A fitted model's guesses for known or invented materials:

Calculations on an As-on-Ge substitution in LaInGeS4 (space group P2_1) with ML-r²SCAN+rVV10 with HSE06 band edges (remark: further charges may be stable) yield a donor level (+/0) above E_v of 0.95 eV.
With ML-DFT (r2SCAN), we obtain for Y3Ga3Al2O12 (space group Ia-3d) a conduction-band effective mass of 0.42 m_0.
Calculations on Hf6ON (space group P-31c) with ML-DFT (r2SCAN) yield a modulus of rigidity of 89 GPa.
Calculations on WB on GaN(000-1) with ML-DFT (r2SCAN) yield a specific interfacial energy of 2.08 J/m².
Calculations on the InAsSb (6.25% Sb)/In0.0625Al0.9375As0.25Sb0.75 heterojunction, (001) orientation, at the in-plane lattice constant of InAs with ML-HSE06 + SOC (remark: this method failed a lab check) yield a conduction band offset ΔE_c (positive if lower in InAs0.9375Sb0.0625) of 1.29 eV.
Calculations on V and Zr on each other's sites in VZr2 (space group P-6) (charge: 0) with ML-DFT (r2SCAN) yield an antisite pair formation energy (nearby sites) of 0.81 eV.
With ML-r²SCAN+rVV10, we obtain for Bi7CrAs24S48 (space group P1) a modulus of rigidity of 12.9 GPa.
With ML-DFT (r2SCAN), we obtain for W3Fe4B4C3(1 0 1) (space group I4/mmm) a surface energy per unit area of 2.63 J/m².
With ML-DFT (r2SCAN), we obtain for La5Sn3 (space group Cmmm) a predicted band-gap energy of 0.00 eV.
Calculations on the In0.6875Ga0.3125As0.1875P0.8125/InP heterojunction, (001) orientation, at the in-plane lattice constant of AlAs0.1875P0.8125 with ML-HSE06 + SOC (remark: this method failed a lab check) yield a conduction band offset ΔE_c (positive if lower in In0.6875Ga0.3125As0.1875P0.8125) of -0.13 eV.
Calculations on MgMn3Ru3As4(11-22) (space group P-6m2) with ML-DFT (r2SCAN) yield a work function φ of 4.33 eV.
Calculations on TaMo2B3 (space group Cmcm) with ML-r²SCAN+D4 yield a modulus of rigidity of 217 GPa.
Calculations on a Ta2Se3(10-1)/Ba2BiSbO6(11-20) stack, fit 3 with ML-r²SCAN+rVV10 (remark: this method failed a lab check) yield a work per unit area to separate the interface into two free surfaces of 0.58 J/m².
Calculations on glassy Si–As–C (54 at.% Si, 27 at.% As and 19 at.% C, 2.856 g/cm3) with ML-r²SCAN+rVV10 (remark: a learned potential made the glass) yield a Young's modulus of 156 GPa.
With ML-r²SCAN+rVV10, we obtain for the BaBi2Te4 bilayer (remark: this method failed a lab check) an energy per unit area required to separate the layers of 0.293 J/m².
Calculations on Rb6Te6Pb4Se (space group Imma) (300 K) with ML-r²SCAN+rVV10 yield a κ_L (isotopically pure) of 0.51 W/m·K.
Calculations on TlGaTe3 (space group Cc) with ML-DD-RSH-CAM with spin-orbit coupling yield a predicted band-gap energy of 1.08 eV.
With ML-DFT (PBEsol), we obtain for TaNb2Mo (space group I4/mmm) an electron-phonon resistivity at 300 K of 11.1 uOhm cm.
With ML-r²SCAN+rVV10, we obtain for the (013) surface of La3NSe3 (space group Pnma) a surface energy per unit area of 0.70 J/m².
With ML-DFT (r2SCAN), we obtain for a dilute solid solution of barium in α-Ta a solution enthalpy referenced to the pure solute element of 5.01 eV.
With ML-r²SCAN+rVV10, we obtain for amorphous Al39La36Hf14Y11 oxide (remark: a learned potential made the glass) a Young's modulus of 104 GPa.
With ML-r²SCAN+rVV10, we obtain for InAgSc2Br8 (space group P-3m1) a predicted band-gap energy of 2.41 eV.
With ML-DFT (r2SCAN), we obtain for K3ErV2O8 (space group P-3m1) a clamped-ion dielectric permittivity ε(∞) of 3.17.
With ML-hybrid DFT (HSE06), we obtain for KTlMg2F6 (space group P4/mmm) a predicted band-gap energy of 5.95 eV.
Calculations on Cu(001) on SrHfO3(001) (orthorhombic perovskite structure) with ML-r²SCAN+rVV10 (remark: this method failed a lab check) yield a reversible work per unit area to separate the interface into two free surfaces of 1.27 J/m².
Calculations on a RhSn/AlGaSb2(110) Schottky contact with ML-DFT (r2SCAN) yield a specific interfacial energy of 0.43 J/m².
Calculations on glassy Al0.74Ti0.12Zr0.08Hf0.06Ox with ML-r²SCAN with HSE06's shift (remark: a learned potential made the glass; this method failed a lab check) yield a predicted Tauc band gap of 4.41 eV.
Calculations on Pt3Sn(111) on Al2SiO5(001) (andalusite structure) with ML-r²SCAN+rVV10 with HSE06 band edges yield an electron Schottky barrier of 4.13 eV.
Calculations on a N-on-S substitution in PtS2 (space group P-3m1) with ML-r²SCAN+rVV10 with HSE06 band edges (remark: further charges may be stable) yield a donor level (+/0) above E_v of 0.01 eV.
With ML-hybrid DFT (HSE06), we obtain for TlTaMo2S6 (space group P-62m) a predicted band-gap energy of 1.40 eV.
With ML-DFT (r2SCAN), we obtain for SrAl2Mo2O10 (space group P-1) a m_h* of 6.4 m_0.
Calculations on Sc3GaN(3 1 0) (space group Pm-3m) with ML-DFT (r2SCAN) yield a surface energy per unit area of 1.80 J/m².